{"formula": "TiWBaOx glass (Ti:W:Ba = 41:30:29)", "xc": "ML-r2SCAN+rVV10", "remark": "a learned potential made the glass", "density [g/cm³]": 5.24}
{"formula": "MgNbOx glass (Mg:Nb = 86:14)", "xc": "ML-r2SCAN+rVV10", "remark": "a learned potential made the glass", "density [g/cm³]": 3.47}
{"formula": "TiAlSiOx glass (Ti:Al:Si = 56:38:6)", "xc": "ML-r2SCAN+rVV10", "remark": "a learned potential made the glass", "density [g/cm³]": 3.57}
{"formula": "BiSiBaOx glass (Bi:Si:Ba = 46:28:26)", "xc": "ML-r2SCAN+rVV10", "remark": "a learned potential made the glass", "density [g/cm³]": 6.19}
{"formula": "Ge–Te–Se glass (28 at.% Ge, 46 at.% Te and 26 at.% Se)", "xc": "ML-r2SCAN+rVV10", "remark": "a learned potential made the glass", "density [g/cm³]": 4.98}
{"formula": "glassy Fe–Co–Ni (59 at.% Fe, 31 at.% Co and 10 at.% Ni)", "xc": "ML-r2SCAN", "remark": "a learned potential made the glass", "density [g/cm³]": 8.11}
{"formula": "amorphous Bi77Ca16Si7 oxide", "xc": "ML-r2SCAN+rVV10", "remark": "a learned potential made the glass", "density [g/cm³]": 7.42}
{"formula": "SiCaLaOx glass (Si:Ca:La = 58:38:4)", "xc": "ML-r2SCAN+rVV10", "remark": "a learned potential made the glass", "density [g/cm³]": 2.90}
{"formula": "InSnZrOx glass (In:Sn:Zr = 66:27:7)", "xc": "ML-r2SCAN+rVV10", "remark": "a learned potential made the glass", "density [g/cm³]": 6.68}
{"formula": "PbNbOx glass (Pb:Nb = 92:8)", "xc": "ML-r2SCAN+rVV10", "remark": "a learned potential made the glass", "density [g/cm³]": 7.84}
{"formula": "Si-Y-O-N glass (cation ratio Si:Y = 58:42, N/(N+O) = 0.3)", "xc": "ML-r2SCAN+rVV10", "remark": "a learned potential made the glass", "density [g/cm³]": 3.89}
{"formula": "amorphous Si18Ge20Te49S13", "xc": "ML-r2SCAN+rVV10", "remark": "a learned potential made the glass", "density [g/cm³]": 4.39}
{"formula": "glassy W–Fe–Mo–Si (42 at.% W, 28 at.% Fe, 14 at.% Mo and 16 at.% Si)", "xc": "ML-r2SCAN", "remark": "a learned potential made the glass", "density [g/cm³]": 13.07}
{"formula": "InMgGaOx glass (In:Mg:Ga = 38:35:27)", "xc": "ML-r2SCAN+rVV10", "remark": "a learned potential made the glass", "density [g/cm³]": 5.35}
{"formula": "amorphous Si60Ca40 oxynitride with 47% N", "xc": "ML-r2SCAN+rVV10", "remark": "a learned potential made the glass", "density [g/cm³]": 2.90}
{"formula": "Ca–Ba–Si–Se glass (32 at.% Ca, 12 at.% Ba, 18 at.% Si and 38 at.% Se)", "xc": "ML-r2SCAN+rVV10", "remark": "a learned potential made the glass", "density [g/cm³]": 3.68}
{"formula": "Ge–Te–Se–S glass (38 at.% Ge, 35 at.% Te, 20 at.% Se and 7 at.% S)", "xc": "ML-r2SCAN+rVV10", "remark": "a learned potential made the glass", "density [g/cm³]": 4.87}
{"formula": "SiAlYOx glass (Si:Al:Y = 69:27:4)", "xc": "ML-r2SCAN+rVV10", "remark": "a learned potential made the glass", "density [g/cm³]": 2.49}
{"formula": "amorphous Bi87Mg13 oxide", "xc": "ML-r2SCAN+rVV10", "remark": "a learned potential made the glass", "density [g/cm³]": 7.97}
{"formula": "amorphous Zr46Si27P27", "xc": "ML-r2SCAN", "remark": "a learned potential made the glass", "density [g/cm³]": 5.25}
{"formula": "silicon titanium oxide glass (Ti/(Si+Ti) = 0.41)", "xc": "ML-r2SCAN+rVV10", "remark": "a learned potential made the glass", "density [g/cm³]": 2.71}
{"formula": "As–Sb–Se–S glass (8 at.% As, 42 at.% Sb, 6 at.% Se and 44 at.% S)", "xc": "ML-r2SCAN+rVV10", "remark": "a learned potential made the glass", "density [g/cm³]": 4.45}
{"formula": "amorphous Hf68Ge30B2 oxide", "xc": "ML-r2SCAN+rVV10", "remark": "a learned potential made the glass", "density [g/cm³]": 7.73}
{"formula": "glassy Mo–Fe–P (50 at.% Mo, 41 at.% Fe and 9 at.% P)", "xc": "ML-r2SCAN", "remark": "a learned potential made the glass", "density [g/cm³]": 8.82}
{"formula": "Si-Ca-B-O-N glass (cation ratio Si:Ca:B = 45:42:13, N/(N+O) = 0.08)", "xc": "ML-r2SCAN+rVV10", "remark": "a learned potential made the glass", "density [g/cm³]": 2.72}
{"formula": "glassy Zn–Co–Hf–Cr (55 at.% Zn, 22 at.% Co, 14 at.% Hf and 9 at.% Cr)", "xc": "ML-r2SCAN", "remark": "a learned potential made the glass", "density [g/cm³]": 9.23}
{"formula": "TiInAlZrOx glass (Ti:In:Al:Zr = 42:25:25:8)", "xc": "ML-r2SCAN+rVV10", "remark": "a learned potential made the glass", "density [g/cm³]": 4.67}
{"formula": "Ta–Ge–As–Se glass (38 at.% Ta, 23 at.% Ge, 7 at.% As and 32 at.% Se)", "xc": "ML-r2SCAN+rVV10", "remark": "a learned potential made the glass", "density [g/cm³]": 9.20}
{"formula": "amorphous Ti61Zn25Cu14 oxide", "xc": "ML-r2SCAN+rVV10", "remark": "a learned potential made the glass", "density [g/cm³]": 4.52}
{"formula": "TaYOx glass (Ta:Y = 70:30)", "xc": "ML-r2SCAN+rVV10", "remark": "a learned potential made the glass", "density [g/cm³]": 7.23}
{"formula": "glassy Co–Al–B (62 at.% Co, 32 at.% Al and 6 at.% B)", "xc": "ML-r2SCAN", "remark": "a learned potential made the glass", "density [g/cm³]": 6.62}
{"formula": "amorphous Co68B22Ge10", "xc": "ML-r2SCAN", "remark": "a learned potential made the glass", "density [g/cm³]": 8.27}